HfCuRbSeS2 in P21 by ML-DFT (r2SCAN) => electron effective mass 0.90 m_e